Calculated results with some random noise added

Formula & Case & Theory & Remark & Result \\
\hline
β-Si3N4 & nearest-neighbour pair of the C-on-Si substitution and Mg occupying one Si site & approximate HSE06 & - & transition level below conduction band (0/-1) 4.03 eV \\
4H-SiC & Si_C-F_i pair & approximate HSE06 & - & E_C − ε(+1/-1) 1.91 eV \\
monoclinic HfO2 & complex of carbon at an oxygen site and a Li_i interstitial & approximate HSE06 & the host may rearrange around C_O–Li_i(+7); C_O–Li_i(+7) may not be converged; C_O–Li_i(+5) may not be converged & CBM-referenced depth of ε(+7/+5) 4.12 eV \\
β-Ga2O3 & empty Ga lattice site as a nearest neighbour of In on the Ga sublattice & approximate HSE06 & In_Ga–v_Ga can rearrange into a lower defect & -1/-2 thermodynamic level below the CBM 2.2 eV \\